# Learned estimates of DFT results (not first-principles results)

With an ML model of the study of a defect (r²SCAN, against HSE06's band edges), we obtain for a hydrogen interstitial in Ba1 O12 Sr3 Ti4 (No. 107) (remark: further charges may be stable) an energy of formation of the defect with the Fermi energy at the gap centre, in the growth limit that favours it of 0.38 eV.
With an ML model of the study of a defect (r²SCAN, against HSE06's band edges), we obtain for a hydrogen interstitial in N6 Ta3 Y1 (No. 11) (remark: further charges may be stable) an energy of formation of the defect with the Fermi energy at the gap centre, in the growth limit that favours it of 0.21 eV.